# Neural-network predictions for known or invented materials (not first-principles results)

With ML-DFT-r2SCAN, we obtain for Ga4NiBaO8 (C2/m) a wavenumber of the most intense infrared band of 537 cm⁻¹.
With ML-DFT-r2SCAN, we obtain for Cu2ZnSiTe3S (P-1) a wavenumber of the most intense infrared band of 427 cm⁻¹.
Calculations on CdSrC2O6 (R-3) with ML-DFT-r2SCAN yield a wavenumber of the most intense infrared band of 1419 cm⁻¹.
With ML-DFT-r2SCAN, we obtain for Hg2Al3Sb3P5 (P-1) a wavenumber of the most intense infrared band of 378 cm⁻¹.
With ML-r2SCAN and HSE06, we obtain for RuSb3O9 (P-1) a wavenumber of the most intense infrared band of 581 cm⁻¹.
Calculations on Al5O12 (Pbcn) with ML-r2SCAN+U and HSE06 yield a wavenumber of the most intense infrared band of 556 cm⁻¹.
With ML-DFT-r2SCAN, we obtain for Ag2Ca2TeSeF2 (P4mm) a wavenumber of the most intense infrared band of 235 cm⁻¹.
With ML-r2SCAN+rVV10 and r2SCAN, we obtain for barium tetrachloroaluminate (I41/acd) a wavenumber of the most intense infrared band of 504 cm⁻¹.